Surrogate-model predictions

Calculations on Fm-3m Ac(100) on P4/nmm LaSF(001) with estimated r²SCAN+rVV10 (remark: this method failed a lab check: work of separation) yield an interfacial work of separation of 1.28 J/m^2.